Read every value below as a machine-learned estimate of what the stated method would give, not as a calculation or measurement. Some random noise has been added.

If estimated DFT-r2SCAN is used for tungsten (110) in contact with Si-terminated titanium silicon carbide (0001) across an interface containing oxygen at a coverage of 0.33 ML (remark: not checked against measurements), the resulting relaxed interfacial work of separation is 2.5 J/m².
The estimated DFT-r2SCAN prediction for the segregation energy of an interface between amorphous La$_{0.6}$Sc$_{0.4}$O$_{1.5}$ and SiGe (001) containing interstitial gold (remark: an idealized interface; a learned potential made the glass) is -1.3 eV.
The estimated DFT-r2SCAN functional places the dopant segregation energy (positive if the dopant prefers the semiconductor interior to every interface site) for the manganese interstitial sitting between the IrSn film and the germanium (001) surface (remark: an idealized interface) at about -2.4 eV.
In this work, the work of separation (relaxed separated slabs minus the joined interface, per unit area, with the impurity on its preferred side) for the molybdenum (110)/calcium oxide (110) interface after the addition of chromium at an areal density of 6.2 nm^-2 (remark: this method failed a lab check: a work of adhesion's change between two substrates) at the estimated r2SCAN+rVV10 level is 2.89 J/m².
For the amorphous Zr$_{0.9}$Al$_{0.1}$O$_{1.95}$/silicon (001) heterointerface hosting a single aluminum interstitial (remark: an idealized interface; a learned potential made the glass), we find the estimated DFT-r2SCAN segregation energy per atom (most stable interface position minus a position inside the semiconductor) to be about -1.78 eV.
At the estimated DFT-r2SCAN level, the bulk-to-interface transfer energy (dopant energy at the best interface site minus that in the semiconductor) for one manganese atom in an interstitial position at the boundary between silicon (001) and a film of amorphous Al$_{0.6}$Nd$_{0.4}$O$_{1.5}$ (remark: an idealized interface; a learned potential made the glass) is about 0.2 eV.
Estimated DFT-r2SCAN puts the interface segregation energy (lowest-energy interface site minus semiconductor bulk site) for the Nb_i defect in the interfacial region of amorphous B$_{0.9}$Hf$_{0.1}$O$_{1.55}$/silicon (001) (remark: an idealized interface; a learned potential made the glass) at 0.2 eV.
Next is one nitrogen atom in an interstitial position at the junction of Ir$_{2}$Si (Co2Si type) and SiGe (001) (remark: an idealized interface), where estimated DFT-r2SCAN puts the interfacial segregation energy (energy at the preferred interface site, taking the semiconductor interior as zero) at -1.8 eV.
As for strontium (001)/Ti-terminated pentatitanium trisilicide (0001) with oxygen at an areal density of 11.2 nm^-2 between film and substrate (remark: not checked against measurements), the relaxed adhesion energy (work per area to split the interface, minimized over which surface keeps the impurity) with estimated DFT-r2SCAN comes out at about 3.0 J/m².
